Estimated by a model fitted to DFT

## B2 YAg(110)/rhombohedral RbLaO2(10-14) interface
surrogate r2SCAN+rVV10 results
remark: this method failed a lab check: work of separation
work of separation: 1.1 J/m²